amorphous In2O3-ZnO-Ga2O3-SnO2 (39.1 mol% In2O3, 10.1 mol% SnO2 and 5.8 mol% Ga2O3, balance ZnO) by ML-r2SCAN+rVV10 (remark: a learned potential made the glass) => mass per unit volume 6.44 g/cc
β-In0.5Al1.5O3–β-Ga0.5Al1.5O3 heterointerface, (010) orientation, at the in-plane lattice constant of β-Ga2O3 by an ML model of a dielectric-dependent hybrid+SOC (remark: this method failed a lab check) => barrier height for holes going from β-Al1.5In0.5O3 to β-Al1.5Ga0.5O3 -0.12 eV
amorphous Si0.51Ta0.4Al0.09O1.57N0.39 by an ML model of a learned potential => density (d) 4.56 g/cc
amorphous Bi2O3-CaO-La2O3 (42.4 mol% Bi2O3 and 9.1 mol% La2O3, balance CaO) by ML-r2SCAN with HSE06's shift (remark: a learned potential made the glass; this method failed a lab check) => estimated E_Tauc 3.14 eV
amorphous Zn0.8Y0.2O1.1 on 4H-SiC by ML-r2SCAN with hybrid band edges (remark: a learned potential made the glass; this method failed a lab check) => barrier height for electrons going from 4H-SiC to Zn0.8Y0.2O1.1 -1.57 eV
BaHfSb2 in R-3m by ML-DFT-PBEsol => bulk resistivity at room temperature 36.9 μΩ-cm
Pm-3m Cu3Au(110) on Pnma Sb2S3(100), fit 2 by ML-r2SCAN+rVV10 (remark: this method failed a lab check) => W_sep 1.21 J/m^2
GaPdNi2 in Fm-3m by ML-DFT-r2SCAN (remark: without LO-TO splitting) => highest Γ-point phonon frequency 249 cm^-1
HgMgSe2 in P-4m2, Se-site P by ML-DFT-HSE06 (remark: further charges may be stable) => trap level Et − Ev (0/+) 0.42 eV
Ba5Sb3F in I4/mcm, (112) face, from the bulk band edges by ML-r2SCAN+rVV10 => ionisation energy 2.25 eV
RbPt2Ge2 in Fmmm by ML-DFT-PBEsol => elastic shear modulus 17.6 GPa
LaPd5 on O-terminated diamond(111) by ML-DFT-r2SCAN => γ_int -2.42 J/m^2
Be(0001) on top of RuO2(101) (rutile structure) by ML-r2SCAN+rVV10 (remark: this method failed a lab check) => W_sep 3.54 J/m^2
AlF3(10-14) [R-3c] on BaHfN2(001) [P4/nmm] by ML-r2SCAN+rVV10 with HSE06 band edges => barrier height for holes going from AlF3 to BaHfN2 -7.25 eV
CuAg3Pd6 in P2/m by ML-DFT-r2SCAN => compression modulus 154 GPa
TaRh3 contact on AlAs(001) by ML-r2SCAN with HSE06 band edges (remark: this method failed a lab check) => electron Schottky barrier 0.89 eV
ZrPd3 on F-terminated diamond(001) by ML-r2SCAN with HSE06 band edges (remark: this method failed a lab check) => electron Schottky barrier 0.88 eV
HgInGaSe4 in I-4, (100) surface by ML-DFT-r2SCAN => γ_surf 0.40 J/m^2
Ti2Al2CaO8 in P-3 by ML-DFT-r2SCAN (remark: without LO-TO splitting) => highest Γ-point phonon frequency 992 cm^-1
Hf3NbRu4 in Pmmm, neutral Nb vacancy, Nb-rich by ML-DFT-r2SCAN => E_f 1.45 eV
Ga9FeSe9S2 in R32 by ML-r2SCAN, quasi-harmonic to first order => r²SCAN orientation-averaged coefficient of linear thermal expansion at 300 K 9.5 10⁻⁶/K
C8H6MoO3 in P2_1/c by ML-DFT-r2SCAN => r2SCAN high-frequency relative permittivity 3.43
RhRu2Sn4Hf2Se12 in P4/mmm by ML-DFT-r2SCAN => compression modulus 66 GPa
Hf3Ag3S8 in R-3m, (11-26) face by ML-DFT-r2SCAN => γ_surf 0.49 J/m^2